Estimates from a network trained on simulations for possibly hypothetical materials (not simulated directly).

At the ML-r²SCAN level, LaO4P in P2_13, No. 198 shows an average electron effective mass of 36 m_0.
According to ML-r2SCAN+U, Cl6GaNaU in P-31c, No. 163 has an average electron effective mass of 28 m_0.
At the ML-r²SCAN level, As2CaMg2MoO13Si in P-1, No. 2 shows an average electron effective mass of 7 m_0.
According to ML-r2SCAN+rVV10, Ga3In5Mo2Se25 in R3, No. 146 has an average electron effective mass of 3 m_0.
At the ML-r²SCAN level, Na2S7Sn2 in C2/c, No. 15 shows an average electron effective mass of 0.9 m_0.
According to ML-r²SCAN, Ca2GeO6Ti in P4/mmm, No. 123 has an average electron effective mass of 0.8 m_0.
At the ML-r2SCAN+rVV10 level, BrH3Pb5Se2 in P2_1/c, No. 14 shows an average electron effective mass of 0.3 m_0.
At the ML-r2SCAN+rVV10 level, BiLa2O7Ta in Cmcm, No. 63 shows an average electron effective mass of 1.0 m_0.
According to ML-r2SCAN+U, K22CaCu8O16 in C2 has an average electron effective mass of 1.1 m_0.
At the ML-r2SCAN+rVV10 level, InSeF in P63mc shows an average electron effective mass of 0.24 m_0.
According to ML-r2SCAN+rVV10, Ag3F8P in C222, No. 21 has an average electron effective mass of 0.7 m_0.
At the ML-r²SCAN level, HgNa2O4Zn2 in C2/m, No. 12 shows an average electron effective mass of 0.4 m_0.
At the ML-r²SCAN level, Cu3PSSe3 in P-1, No. 2 shows an average electron effective mass of 0.4 m_0.
According to ML-r2SCAN+rVV10, C15H18O3S2 in Cc, No. 9 has an average electron effective mass of 8 m_0.
According to ML-r²SCAN, LiZn2ScS4 in R3m has an average electron effective mass of 0.9 m_0.
At the ML-r2SCAN+U level, Al2O7V2 in C2/c, No. 15 shows an average electron effective mass of 5 m_0.
At the ML-r²SCAN level, BBrCa2N2 in R-3m, No. 166 shows an average electron effective mass of 0.5 m_0.
According to ML-r2SCAN+rVV10, C2H5N3LiO4PS in P-1, No. 2 has an average electron effective mass of 6 m_0.
According to ML-r²SCAN, CO6SrTe in P-31c, No. 163 has an average electron effective mass of 0.8 m_0.
At the ML-r²SCAN level, AsCuK2S4 in Fddd, No. 70 shows an average electron effective mass of 1.1 m_0.
According to ML-r2SCAN+rVV10, KNa3Br4 in Pnma has an average electron effective mass of 0.4 m_0.
At the ML-r²SCAN level, AcBe8F21Fr7H5 in P1, No. 1 shows an average electron effective mass of 0.6 m_0.
According to ML-r2SCAN+rVV10, CuNbO3(CO2) in P4mm has an average electron effective mass of 1.6 m_0.
According to ML-r2SCAN, without spin-orbit coupling, over all directions, N2SrZr in R-3m, No. 166 has an average electron effective mass of 0.3 m_0.
At the ML-r2SCAN+U level, CaO8P3 in P3_1, No. 144 shows an average electron effective mass of 1.2 m_0.
According to ML-r²SCAN, CdLiO3Tl in P2_1/m, No. 11 has an average electron effective mass of 0.24 m_0.
According to ML-r²SCAN, Fe21In9O47Sn in P2/c, No. 13 has an average electron effective mass of 3 m_0.
According to ML-r2SCAN+rVV10, KNaSi10O21 in P2/c has an average electron effective mass of 0.5 m_0.
At the ML-r²SCAN level, K2Na2O5Sb2 in Cm, No. 8 shows an average electron effective mass of 1.3 m_0.
At the ML-r²SCAN level, BGa4N11Sc6 in Immm, No. 71 shows an average electron effective mass of 0.5 m_0.
According to ML-r2SCAN+rVV10, C30H40Cl2O2Se2 in P-1, No. 2 has an average electron effective mass of 6 m_0.
According to ML-r2SCAN+U+rVV10, Br12Cl12Mo3NbRb4 in Cm, No. 8 has an average electron effective mass of 3 m_0.